A fitted model's guesses (not simulated directly)

ML-HSE06 gives Sn on Ga's site in CuGaTe2 in I-42d (remark: further charges may be stable) a donor level (+1/0) above E_v of 0.86 eV.
ML-r²SCAN gives Mo3GeV5 in Fdd2 a bulk elastic modulus of 227 GPa.
ML-r²SCAN gives Ba3Sr on an a-ZrO2 substrate (remark: a learned potential made the glass) a work of separation with slabs frozen at the interface geometry of 2.99 J m⁻².
ML-r²SCAN+rVV10 gives a-Ba0.42Al0.23Si0.18Ca0.17O1.295 (remark: a learned potential made the glass) a density (d) of 4.22 g/cm³.
ML-RPBE gives the MgNi4P2(211) surface in P42/mnm a RPBE adsorption energy of CO of -1.50 eV.
ML-r²SCAN gives Pt3Ga/ZnTe(001) a γ_int of 0.75 J m⁻².
ML-r²SCAN+rVV10 with HSE06 band edges gives PbF2(110) with a Be(0001) overlayer a Schottky barrier height for electrons of 2.46 eV.
ML-r²SCAN gives crystalline Ni3Mo on an a-Al2O3 substrate, with 7 interfacial O atoms per nm² (remark: a learned potential made the glass) a work of separation with slabs frozen at the interface geometry of 2.03 J m⁻².
ML-r²SCAN predicts that Mn2SiO4 in Pnma has an ε_∞ of 3.42.
ML-r²SCAN+rVV10 with HSE06 band edges predicts that 1L-MoSi2N4/IrO2(110) (remark: this method failed a lab check) has a Schottky barrier height for electrons of 1.63 eV.
ML-r²SCAN predicts that LaMg3Ni2 in C2/m has a modulus of elasticity in shear of 23.1 GPa.
ML-r²SCAN+rVV10 predicts that C2H5O2N in P31 has a m_e* of 3.3 m_e.
ML-r²SCAN predicts that BaMgGa2Al in I-4m2 has a predicted band-gap energy of 0.00 eV.
ML-r²SCAN+rVV10 predicts that the Cs4TeSe4S(011) surface in Pnma has an ionization energy of 3.97 eV.
ML-HSE06 gives SrLa(BO3)2 in C2/c a predicted band-gap energy of 0.00 eV.
ML-r²SCAN gives the AgAu2Fe2InO6(101) surface in C2/m an ionization energy of 5.16 eV.
ML-r²SCAN+rVV10 predicts that 1L-InSe/NiSi2(111) has an unrelaxed interfacial cleavage energy of 0.30 J m⁻².
ML-r²SCAN gives TiV4Ru5 in P4/mmm a modulus of elasticity in shear of 99 GPa.
ML-r²SCAN+rVV10 predicts that the CdZn3Se4(30-1) surface in P21 has an ionization energy of 5.99 eV.
ML-r²SCAN gives Pm2Sc4Pt5Rh in P4/mbm a plasma frequency of 3.55 eV.
ML-r²SCAN+rVV10 gives V2C(110) on cubic ZrO2(111) (remark: this method failed a lab check) a work of separation of 2.52 J m⁻².
ML-r²SCAN gives Cu3Se2/SiGe(110) a γ_int of 0.45 J m⁻².
ML-r²SCAN predicts that Yb4In2N in I41/amd has a ΔE_f of -0.84 eV atom⁻¹.
ML-r²SCAN with HSE06 band edges predicts that Al on Zr's site in MgZrN2 in I41/amd (remark: further charges may be stable) has an acceptor level (0/-1) above E_v of 0.02 eV.
ML-r²SCAN gives a-Al0.57Si0.37Sr0.06OxNy (N/(N+O) = 0.23) (remark: a learned potential made the glass) a predicted bandgap energy with band tails included of 3.47 eV.
ML-r²SCAN with HSE06 band edges predicts that the point defect S_O in Y3OPS2 in C2/m (remark: further charges may be stable) has a donor level (+1/0) above E_v of 0.17 eV.
ML-r²SCAN gives the (Nb_O + O_Nb) defect complex in SbONb in P21/c (charge: 0) a ΔE for site exchange of a nearby atom pair of 5.74 eV.
ML-r²SCAN with hybrid band edges gives a-Ga0.5Sm0.5O1.09N0.27 deposited on Si (remark: a learned potential made the glass; this method failed a lab check; 4f levels left out) a CBO (Ga0.5Sm0.5O1.09N0.27 minus Si) of 0.84 eV.
ML-RPBE predicts that the Ta6NbPd(111) surface in Cmmm has a H adsorption energy (RPBE) of -0.85 eV.
ML-r²SCAN predicts that a neutral O vacancy in CsSi2B3RuO11 in Pna21 (O-rich) has a ΔE_f of 4.37 eV.
ML-HSE06 predicts that Zn4Te3Se in I-42m has a predicted band-gap energy of 2.20 eV.
ML-r²SCAN+rVV10 predicts that C10H14 in P21/c has a m_e* of 2.62 m_e.